I4/mmm SrGa4(101) on C2/c Ta2O5(110) by ML-r2SCAN+rVV10 with HSE06 band edges (remark: this method failed a lab check) => n-type Schottky barrier 0.66 eV
Y₂TiPd₉ (P4/mmm) by ML-r2SCAN meta-GGA => formation energy -0.81 eV atom⁻¹
K₇SrLa₈Ag₁₄Au₁₄ (P1) by ML-r2SCAN meta-GGA => predicted bandgap energy 0.00 eV
Mg₂Zr₃O₇ (P1̄), (3̄21) facet by an ML model of the study of adsorption in HSE06 (starting from r2SCAN's structures) => HSE06 adsorption energy of CO -1.39 eV